Surrogate-model predictions

surrogate HSE06 gives a complex of As substituting for C and a Cr atom at an interstitial site in cubic diamond (C) a binding energy (positive if they attract) (between neutral defects) of 3.1 eV.

ML-estimated HSE06 gives the P_S-Fe_i complex in cubic ZnS a binding energy for P_S(-1) + Fe_i(0) → P_S–Fe_i(-1) of 0.28 eV.

ML-predicted HSE06 gives Lu on Ga's site next to a vacancy of In in InGaZnO4 in P2/m (an ordered alloy) a binding energy for Lu_Ga(0) + v_In(0) → Lu_Ga–v_In(0) of 0.41 eV.

estimated HSE06 gives the Mo_Ga-Sn_Ga complex in β-Ga2O3 in C2/m a binding energy (positive if they attract) (Mo_Ga(+2) + Sn_Ga(+1) → Mo_Ga–Sn_Ga(+3)) of -0.72 eV.

ML-estimated HSE06 gives the nearest-neighbour pair of a single H interstitial and the Li_Ga substitutional defect in zinc-blende GaSb a neutral complex dissociation energy of 1.64 eV.

estimated HSE06 gives a W_In substitution beside a Hf atom occupying an In site in zinc-blende InP a binding energy (Fermi level at mid-gap) of -0.16 eV.

ML-estimated HSE06 gives the nearest-neighbour pair of O on the N sublattice and a single Li interstitial in wurtzite GaN a E_B (neutral) of -0.33 eV.

estimated HSE06 gives a nearest-neighbor pair of a Ca_Al substitution and an As_N substitution in wurtzite AlN in P63mc a binding energy evaluated at the valence band's top of 2.59 eV.

ML-estimated HSE06 predicts that the Be_In-Sn_In pair in bixbyite In2O3 has a complex binding energy, Be_In(0) + Sn_In(+1) → Be_In–Sn_In(+1) of 0.15 eV.

ML-estimated HSE06 predicts that the N_As-Sr_Ga complex in zinc-blende GaAs has an energy released by the reaction N_As(0) + Sr_Ga(-1) → N_As–Sr_Ga(-1) of 0.94 eV.

estimated HSE06 gives As at a site normally held by Ge and substitutional In on the Ge site side by side in zinc-blende SiGe in F-43m (an ordered alloy) a binding energy (positive if they attract) (between neutral defects) of 1.46 eV.

ML-HSE06 predicts that a F atom occupying an O site next to Ti replacing a La atom in hexagonal La2O3 in P-3m1 has a binding energy (positive if they attract) (F_O(+1) + Ti_La(0) → F_O–Ti_La(+1)) of 0.23 eV.

estimated HSE06 predicts that Ca on the Ti sublattice and a single Cu interstitial on neighbouring sites in rutile TiO2 in P42/mnm has a binding energy of the neutral pair of 4.25 eV.

surrogate HSE06 gives the Ge_Si-Li_i complex in alpha-quartz SiO2 in P3221 a binding energy of the pair in charge state -1 of 2.65 eV.

surrogate HSE06 gives the first-neighbour pair formed by interstitial F and the O monovacancy in monoclinic ZrO2 a pair binding energy at total charge +2 of 0.87 eV.

ML-predicted HSE06 predicts that the Sr_Al-K_i pair in α-Al2O3 has a neutral complex dissociation energy of 7.61 eV.